Machine-learning estimates, not calculations

compound, theory, remark, work of separation [J/m²]
HfB12(110) on cubic GeTe(110), ML-estimated r²SCAN+rVV10, this method failed a lab check: work of separation, 1.82
SrCl2(110) on SrTiO3(110), ML-estimated r²SCAN+rVV10, -, 0.61
ScPt3(100) on CuAl(10-1), ML-estimated r²SCAN+rVV10, -, 4.41
TiAl(001) on MnO(100), ML-estimated r²SCAN+rVV10, this method failed a lab check: work of separation, 2.93